orthorhombic Hf2N2Se [Immm], (010) surface plane / ML-r2SCAN+rVV10 / surface formation energy 1.24 J/m²
monoclinic Pb5Br8 [Pc] / ML-r2SCAN+rVV10 / bulk modulus 21.7 GPa
Pd, dilute Sb impurity / ML-r²SCAN / heat of solution ΔH_sol from the pure element -1.73 eV
hexagonal NbVP [P-62m], (11-21) surface plane / ML-r²SCAN / vacuum work function 4.19 eV
cubic Mo (110) on top of orthorhombic PdSi (011) / ML-r2SCAN+rVV10 (remark: this method failed a lab check) / ideal work of separation (W_sep) 3.72 J/m²
interface of β-Ga2O3 with β-Al0.5In0.5GaO3 (substrate: β-Al0.25In0.5Ga1.25O3(001)) / an ML model of a dielectric-dependent hybrid + SOC (remark: this method failed a lab check) / ΔEv (β-Ga2O3 relative to β-Al0.5In0.5GaO3) -0.11 eV
triclinic C30H34P2S2 [P1], (-113) surface plane / ML-RPBE / S adsorption energy (RPBE) 0.42 eV
amorphous Al53Si31Mg14Ti2 oxide / ML-r²SCAN (remark: a learned potential made the glass) / energy of formation per atom -3.03 eV/atom
Y2O3-TiO2-La2O3-Al2O3 glass (26.3 mol% Y2O3, 15.8 mol% La2O3 and 8.3 mol% Al2O3, balance TiO2) / ML-r2SCAN with HSE06's shift (remark: a learned potential made the glass; this method failed a lab check) / predicted Eg (Tauc) 4.58 eV
ScRh/Ge (110) interface / ML-r2SCAN with HSE06 band edges (remark: this method failed a lab check) / electron injection barrier 0.41 eV
Ga0.54Al0.46O1.5 glass / ML-r²SCAN (remark: a learned potential made the glass) / energy of formation per atom -2.64 eV/atom
monoclinic GeCuS2 [P2/m], (101) surface plane / an ML model of the study of adsorption in HSE06+D4 (starting from r2SCAN+rVV10's structures) / HSE06-D4 Ead of S 0.60 eV